Neither calculated nor measured, every value below is a machine-learned model's estimate of what the named method would find. Some random noise has been added.

Q: What is the surrogate r2SCAN minimum segregation energy (interface minus semiconductor interior, at the most favourable site) for an interstitial N atom at the boundary between Ge(110) and a film of Nb3Ge (remark: an idealized interface)? A: -3.1 eV.
Estimated segregation energy (negative when the best interface site is more stable than a site inside the semiconductor) for a single vanadium interstitial at the buried interface of RuZn3 (relaxed from COD 7007706)-covered Si(001) (remark: an idealized interface) (surrogate r2SCAN): about -2.4 eV.
Density functional theory with surrogate r2SCAN+rVV10 puts the work of adhesion (energy per area to part the interface into relaxed surfaces, leaving the impurity where the energy is lower) for the Ru(0001)/fluorite-type SrF2(111) interface with 8.7 atoms/nm² of S (remark: this method failed a lab check: a work of adhesion's change between two substrates) at 0.4 J/m².
System: the Cu-on-Ti substitution with a vacancy left by a missing Ti atom as its nearest neighbour in SrTiO3; functional: surrogate HSE06; neutral complex binding energy: -0.62 eV.
According to surrogate HSE06, the neutral binding energy (referenced to the two isolated neutral defects, positive if pairing is favoured) for the first-neighbour pair formed by Mg occupying one B site and interstitial N in cubic BN equals 1.4 eV.
Question: For a complex of one vacancy and two Ga on adjoining lattice sites in Ge (Fd-3m) with vanadium at an interstitial site attached, what is the interstitial trapping energy (energy before capture minus energy after, neutral charge states throughout) in surrogate HSE06? Answer: about 2.63 eV.
Estimated neutral-pair binding energy for the 1NN complex of Cu at a site normally held by Si with the S-on-Si substitution in SiGe, ordered as zinc blende (the real alloy is random) (surrogate HSE06): 1.5 eV.
This section concerns Ge containing the S interstitial attached to a cluster of four Zn substituted next to a vacancy, whose trap binding energy (last interstitial only, all species neutral, positive if trapped) in surrogate HSE06 is 5.36 eV.
